Task: estimate the ML-r²SCAN+rVV10 result for amorphous B52Si18N23H7 at 2.090 g/cm³ (remark: a learned potential made the glass).
Answer: formation energy -0.24 eV/atom

Task: estimate the ML-r²SCAN+rVV10 result for a-Hf₀.₇₅Y₀.₂La₀.₀₅Ox (remark: a learned potential made the glass).
Answer: formation energy -3.77 eV/atom

Task: estimate the ML-r²SCAN+rVV10 result for amorphous S64Te20W16 oxide (remark: a learned potential made the glass).
Answer: formation energy -1.67 eV/atom

Q: What does ML-r²SCAN+rVV10 give for amorphous Mg47As20Te33 (remark: a learned potential made the glass)?
A: The formation energy is -0.67 eV/atom.

Task: estimate the ML-DFT (r2SCAN) result for Fe–Nb–B–C metallic glass (65 at.% Fe, 11 at.% Nb, 18 at.% B and 6 at.% C) (remark: a learned potential made the glass).
Answer: formation energy 0.05 eV/atom

Q: What does ML-r²SCAN+rVV10 give for a-Si₀.₄₄K₀.₃₃Sr₀.₂₃Ox (remark: a learned potential made the glass)?
A: The formation energy is -2.93 eV/atom.

Q: What does ML-r²SCAN+rVV10 give for a-Zr-Hf-O (cation ratio Zr:Hf = 88:12) (remark: a learned potential made the glass)?
A: The formation energy is -3.67 eV/atom.

Q: What does ML-r²SCAN+rVV10 give for a-Ti₀.₄₉Nb₀.₃₃B₀.₁₈Ox (remark: a learned potential made the glass)?
A: The formation energy is -2.99 eV/atom.

Task: estimate the ML-DFT (r2SCAN) result for Fe–Li–Cr–Si metallic glass (54 at.% Fe, 27 at.% Li, 9 at.% Cr and 10 at.% Si) (remark: a learned potential made the glass).
Answer: formation energy 0.11 eV/atom

Q: What does ML-r²SCAN+rVV10 give for a-La–Nb–Se (20 at.% La, 13 at.% Nb and 67 at.% Se) (remark: a learned potential made the glass)?
A: The formation energy is -1.19 eV/atom.

Task: estimate the ML-r²SCAN+rVV10 result for a-SnZnWOx (Sn:Zn:W = 81:11:8) (remark: a learned potential made the glass).
Answer: formation energy -1.77 eV/atom

Q: What does ML-r²SCAN+rVV10 give for a-LaTaOx (La:Ta = 79:21) (remark: a learned potential made the glass)?
A: The formation energy is -3.62 eV/atom.